Estimated by a model fitted to DFT

| formula | symmetry | case | theory | migration barrier [eV] |
|---|---|---|---|---|
| TiC | Fm-3m | F migration by the interstitial mechanism, rock-salt | estimated DFT (r2SCAN) | 2.89 |